bilayer AcTe2Se was studied in ML-r2SCAN+rVV10 (remark: this method failed a lab check), where its work of separation equals 0.361 J/m².
BL PdCl2O8 was studied in ML-r2SCAN+rVV10 (remark: this method failed a lab check), where its work of separation equals 0.210 J/m².